In the case of the barium strontium tin oxide Ba0.53Sr0.47SnO3, the room-temperature ML-estimated atomic volume is 13.33 Å³.
Using the gadolinium telluride Gd3Te4? Its ML-estimated volume per atom is 31.1 Å³.
Properties of the molybdenum tin oxide MoSn6O8
ML-estimated average atomic volume: 17.74 Å³
The ML-estimated volume per atom of intermetallic SmV2Ni10 equals 12.52 Å³.
It is known that the manganese nickel zirconium fluoride Mn0.25Ni0.75ZrF6 has an ML-estimated average atomic volume of 14.15 Å^3.
If I recall correctly, CsH2(BrO3)3 (#1) has an ML-estimated average atomic volume of 15.76 Å³.
Input parameters for the rubidium lead oxide Rb2Pb2O3: ML-estimated volume per atom = 23.4 Å³
Caption: the barium erbium copper selenide BaErCuSe3 unit cell. ML-estimated average atomic volume: 25.5 Å³.
# ML-estimated volume per atom of CoH7Cd2PO8: 10.3 Å³
The ML-estimated volume per atom of the cesium gallium bromide Cs3Ga2Br11 at room temperature is 35 Å^3.